Throughout this document, values are a machine-learned model's estimates of what the named functional would produce, not calculations or measurements. Some random noise has been added.

The entry for interstitial niobium at the junction of ScPt3 (relaxed from COD 1523300) and Si(100) (remark: an idealized interface) records the ML-predicted DFT (r2SCAN) best-site segregation energy as -2.5 eV.
The ML-predicted DFT (r2SCAN) solute segregation energy (energy with the dopant at its preferred interface site less that with it in the semiconductor) for the a-Dy0.6Hf0.4O1.7/SiGe3(001) heterointerface hosting interstitial ruthenium (remark: an idealized interface; a learned potential made the glass) is -1.5 eV.
ML-predicted DFT (r2SCAN) best-site segregation energy for the TaC/Si(100) interface with arsenic occupying one Si site (remark: an idealized interface): -0.9 eV.
Within ML-predicted DFT (r2SCAN), the segregation energy (minimum dopant energy over interface sites minus its energy within the semiconductor) for the platinum interstitial at the interface that Si(111) forms with CaGe2 (remark: an idealized interface) comes to about -0.71 eV.
Question: For an interface between VGe2 and Si(111) containing a substitutional bismuth atom (remark: an idealized interface), what is the bulk-to-interface segregation energy in ML-predicted DFT (r2SCAN)? Answer: -1.2 eV.
ML-predicted DFT (r2SCAN) | substitutional carbon on the Si site placed at the Y-on-Si(111) interface (remark: an idealized interface) | segregation energy per dopant atom | -0.6 eV
Modelling a single magnesium atom replacing Si sitting between the a-Al0.6Hf0.4O1.7 film and the SiGe(100) surface (remark: an idealized interface; a learned potential made the glass) with ML-predicted DFT (r2SCAN), one finds that the dopant segregation energy is about -0.4 eV.
Estimated dopant segregation energy for interstitial sodium in the interfacial region of Sb (arsenic type)/Si(110) (remark: an idealized interface) (ML-predicted DFT (r2SCAN)): -2.5 eV.
Checked the ML-predicted DFT (r2SCAN) interfacial segregation energy for substitutional nitrogen at the plane of contact between Ca5Si3 and Ge(111) (remark: an idealized interface) and got -1.8 eV.
According to ML-predicted DFT (r2SCAN), the segregation energy (best interface site versus semiconductor bulk, negative values favour pile-up) for the Bi_Ge substitutional defect at the buried interface of Sc-covered Ge(100) (remark: an idealized interface) equals about -0.52 eV.
The table lists the ML-predicted DFT (r2SCAN) dopant segregation energy (positive if the dopant prefers the semiconductor interior to every interface site) for the tin-on-Si substitution at the CuAl/Si(111) interface (remark: an idealized interface) as -0.6 eV.
The ML-predicted DFT (r2SCAN) data give the dopant segregation energy (best interface site relative to the semiconductor interior, negative if the interface is preferred) for the ZrSi/Ge(100) interface with an interstitial oxygen atom (remark: an idealized interface) as -2.16 eV.
